Values estimated by a neural network (not simulated directly)

a-Hf-Ba-O-N (cation ratio Hf:Ba = 53:47, N/(N+O) = 0.44); ML-r²SCAN+rVV10 (remark: a learned potential made the glass); dens.: 7.22 g/cm³
Ta–Fe–Co–Si metallic glass (43 at.% Ta, 38 at.% Fe, 16 at.% Co and 3 at.% Si); ML-r2SCAN (remark: a learned potential made the glass); dens.: 12.84 g/cm³
a-Ge–Sb–Se (39 at.% Ge, 35 at.% Sb and 26 at.% Se); ML-r²SCAN+rVV10 (remark: a learned potential made the glass); dens.: 5.41 g/cm³
a-Ti0.47Al0.35Nb0.18Ox; ML-r²SCAN+rVV10 (remark: a learned potential made the glass); dens.: 3.90 g/cm³
amorphous Ga11Pb89; ML-r²SCAN+rVV10 (remark: a learned potential made the glass); dens.: 7.80 g/cm³
a-TaLaNbOx (Ta:La:Nb = 82:13:5); ML-r²SCAN+rVV10 (remark: a learned potential made the glass); dens.: 7.27 g/cm³
amorphous Mg60W17Bi12Hf11 oxide; ML-r²SCAN+rVV10 (remark: a learned potential made the glass); dens.: 5.90 g/cm³
a-Ge0.47Pb0.34Zr0.19Ox; ML-r²SCAN+rVV10 (remark: a learned potential made the glass); dens.: 5.85 g/cm³
amorphous Al38Hf35Au27 oxide; ML-r²SCAN+rVV10 (remark: a learned potential made the glass); dens.: 7.57 g/cm³
amorphous C91Au9 oxide; ML-r²SCAN+rVV10 (remark: a learned potential made the glass); dens.: 3.39 g/cm³
a-La0.73Sr0.21Hf0.06Ox; ML-r²SCAN+rVV10 (remark: a learned potential made the glass); dens.: 6.01 g/cm³
a-In–Si–Se (13 at.% In, 36 at.% Si and 51 at.% Se); ML-r²SCAN+rVV10 (remark: a learned potential made the glass); dens.: 3.90 g/cm³
amorphous Nb63Zr31Si6 oxide; ML-r²SCAN+rVV10 (remark: a learned potential made the glass); dens.: 4.55 g/cm³
a-In0.64Zn0.17Ga0.1Sn0.09Ox; ML-r²SCAN+rVV10 (remark: a learned potential made the glass); dens.: 6.57 g/cm³
a-Co–B–O (62 at.% Co, 33 at.% B and 5 at.% O); ML-r2SCAN (remark: a learned potential made the glass); dens.: 7.69 g/cm³
a-Si-La-O-N (cation ratio Si:La = 90:10, N/(N+O) = 0.83); ML-r²SCAN+rVV10 (remark: a learned potential made the glass); dens.: 3.45 g/cm³